Estimated by a model fitted to DFT

{"compound": "AlN", "system": "complex of substitutional Cl on the N site and a vanadium interstitial", "method": "ML-HSE06", "binding energy (positive if they attract) (Cl_N(+2) + vanadium_i(+2) → Cl_N–vanadium_i(+4)) [eV]": -1.78}
{"compound": "monoclinic HfO2", "system": "complex of Si on the Hf site and a K interstitial", "method": "surrogate HSE06", "pair binding energy at total charge +1 [eV]": 0.9}
{"compound": "cubic BN", "system": "one N atom in place of a host B atom paired with Cu substituting for B at nearest-neighbour distance", "method": "estimated HSE06", "equilibrium binding energy at the conduction band's bottom [eV]": 0.2}
{"compound": "cubic In2O3", "system": "Ni substituting for In with Cl occupying one O site as its nearest neighbour", "method": "ML-HSE06", "binding energy (positive if they attract) (Cl_O(+1) + Ni_In(0) → Cl_O–Ni_In(+1)) [eV]": 0.54}